C8H10Cl3PNb (P-1) | ML-r2SCAN+rVV10 shifted to the HSE06 gap | Δn at 589 nm 0.17
CuAu4Zn4 (I4/mmm) | ML-r²SCAN | estimated E_g (with SOC) 0.0 eV